Machine-learning estimates, not calculations

Pm-3m CoAl(110) on F-43m AlAs(110)
functional: ML-r²SCAN+rVV10
remark: this method failed a lab check: work of separation
work of separation: 2 J/m^2

Sr2Ru3O10(100)/cubic PbTiO3(110) junction
functional: ML-r²SCAN+rVV10
remark: this method failed a lab check: work of separation
work of separation: 1.08 J/m^2

C2/m CuAl(001) on Pa-3 PdSb2(110)
functional: ML-r²SCAN+rVV10
work of separation: 2.19 J/m^2

Nb4AlC3(0001)/Li2O(111) junction
functional: ML-r²SCAN+rVV10
remark: this method failed a lab check: work of separation
work of separation: 1.84 J/m^2

SrNb4O6(001)/BaNbO3(100) junction
functional: ML-r²SCAN+rVV10
work of separation: 2.92 J/m^2

PtO2(110)/YNiBi(100) junction
functional: ML-r²SCAN+rVV10
work of separation: 3.54 J/m^2

Pnma Sb2S3(101) on Immm LiC(101)
functional: ML-r²SCAN+rVV10
work of separation: 0.37 J/m^2

Re(0001)/CaHBr(001) junction
functional: ML-r²SCAN+rVV10
remark: this method failed a lab check: work of separation
work of separation: 0.32 J/m^2

W2C(010)/Cu3Al(100) junction
functional: ML-r²SCAN+rVV10
work of separation: 4.02 J/m^2

Ir3Si4(100)/PrHg(110) junction
functional: ML-r²SCAN+rVV10
work of separation: 2.56 J/m^2

IrGe(011)/MgS(100) junction
functional: ML-r²SCAN+rVV10
remark: this method failed a lab check: work of separation
work of separation: 0.76 J/m^2

LiTl(110)/ZnCN2(110) junction
functional: ML-r²SCAN+rVV10
remark: this method failed a lab check: work of separation
work of separation: 0.93 J/m^2